Neural-network predictions for possibly hypothetical materials (not first-principles results)

ML-r2SCAN+rVV10 run on SnInPt (F-43m) finished: G-modulus = 36.0 GPa
ML-r²SCAN run on InZnLaSr (F-43m) finished: G-modulus = 24.1 GPa